# Approximate values from a learned model for possibly hypothetical materials (not simulated directly)

When cubic NbN (100) deposited on tetragonal BaNb4O6 (001) is calculated with ML-r²SCAN+rVV10 (remark: this method failed a lab check), the ideal work of separation is 1.91 J m-2. We ran ML-PBEsol + SOC on orthorhombic AcPdAs2 (Cmcm) and found that its electrical resistivity at 300 K is 39.9 μΩ cm. When monoclinic Li7Ag2As3 (Cc) is calculated with ML-GW (G₀W₀@r²SCAN), the predicted band gap is 1.30 eV. When a N-on-S substitution in olivine-type Ca2SiS4 is calculated with ML-HSE06 (remark: further charges may be stable), the transition level ε(0/1−) measured from the VBM is 1.07 eV. When tetragonal MgSc8Zn3Ag5 (P-42m) is calculated with ML-r²SCAN, the ω_p is 3.47 eV. We ran ML-HSE06 on monoclinic Ag3SnF7 (Cm) and found that its predicted band gap is 2.60 eV. We ran ML-r²SCAN on a (1 1 8)-oriented surface of tetragonal Ni4Cu3Al2 (I4/mmm) and found that its E_vac − E_F is 4.66 eV. When monoclinic RbKTeSe4 (Cm) is calculated with ML-r²SCAN+rVV10, the bulk modulus B is 19.2 GPa. When triclinic BaRa7Cu24O32 (P1) is calculated with ML-PBEsol+U, the high-frequency relative permittivity is 6.95. When the Hf (0001)–ML SnS2 interface is calculated with ML-r²SCAN+rVV10 with HSE06 band edges (remark: this method failed a lab check), the Schottky barrier to the conduction band is 1.11 eV. When LaPt3B (P4mm) is calculated with ML-r²SCAN, the electrical resistivity at 300 K is 8.4 μΩ cm. When the (10-1) surface of GaFe3O6 (P21/c) is calculated with ML-r²SCAN, the IP is 5.99 eV. When amorphous Sb79Ta17Y4 oxide is calculated with ML-HSE06 (remark: a learned potential made the glass), the predicted band gap including tail states is 3.68 eV. When tetragonal Sc2Au2Ag (P4/mbm) is calculated with ML-r²SCAN, the ω_p is 4.15 eV. When melt-quenched amorphous SiO2–ZrO2 (63 mol% SiO2, 37 mol% ZrO2) is calculated with ML-r²SCAN+rVV10 (remark: a learned potential made the glass), the density is 3.28 g/cc. We ran ML-r²SCAN with HSE06 band edges on a Zn-on-Mg substitution in monoclinic MgWO4 (P2/c) (in the growth that favours it most) (remark: further charges may be stable) and found that its formation energy (E_F = E_g/2) is 0.11 eV. We ran ML-r²SCAN on V3AlMn4 (P4/mmm) and found that its ω_p is 3.84 eV. We ran ML-r²SCAN+rVV10 with HSE06 band edges on the VN (100)–ML GaS interface (remark: this method failed a lab check) and found that its Schottky barrier to the conduction band is 0.40 eV. We ran ML-r²SCAN+rVV10 on the (01-18) surface of Dy4TeSe2 (R-3m) and found that its E_vac − E_F is 2.93 eV. We ran ML-HSE06 on Bi8TeSe7 (Cm) and found that its predicted band gap is 0.05 eV. We ran ML-r²SCAN on monoclinic In2Re3S6 (C2/c) and found that its hole effective mass m_h* is 0.95 m0. We ran ML-r²SCAN on monoclinic Y2ZnGe (P21/m) and found that its electrical resistivity at 300 K is 66 μΩ cm. When ErBi/InAlP2 (110) is calculated with ML-r²SCAN, the interface energy E_int is 0.04 J m-2. We ran ML-r²SCAN with HSE06 band edges on a Cl-on-O substitution in orthorhombic ZnWO3F2 (Cmcm) (in the growth that favours it most) (remark: further charges may be stable) and found that its formation energy (E_F = E_g/2) is 0.12 eV.